Estimated by a model fitted to DFT

Task: estimate the estimated DFT (r2SCAN) result for zinc diffusing interstitially in cubic Cu2O (space group #224) (cuprite, net charge 0).
Answer: migration barrier 0.42 eV

Q: What does ML-predicted DFT (r2SCAN) give for antimony diffusing interstitially in cubic Y3Al5O12 (space group #230) (garnet, triply positive)?
A: The migration barrier is 1.36 eV.

Q: What does ML-estimated DFT (r2SCAN) give for ruthenium-vacancy-assisted migration of ruthenium-site aluminum in hexagonal Ru (space group #194) (hcp)?
A: The migration barrier is 2.12 eV.

Task: estimate the ML-predicted hybrid DFT (HSE06) result for indium diffusing interstitially in tetragonal ZrO2 (space group #137) (tetragonal, triply positive).
Answer: migration barrier 2.03 eV

Task: estimate the ML-estimated hybrid DFT (HSE06) result for arsenic diffusing interstitially in orthorhombic HfO2 (space group #29) (polar orthorhombic, triply positive).
Answer: migration barrier 2.24 eV

Q: What does ML-estimated DFT (r2SCAN) give for As migration by the interstitial mechanism in LaAlO3 (space group R-3c) (rhombohedral, charge +3)?
A: The migration barrier is 1.85 eV.

Q: What does ML-predicted DFT (r2SCAN) give for oxygen-vacancy-assisted migration of oxygen-site sulfur in cubic Sc2O3 (space group #206) (bixbyite, doubly positive)?
A: The migration barrier is 1.9 eV.

Task: estimate the ML-estimated DFT (r2SCAN) result for I migration by the vacancy mechanism in Al2O3 (space group R-3c) (corundum, on O's site, paired with a vacancy of O, charge +1).
Answer: migration barrier 4.81 eV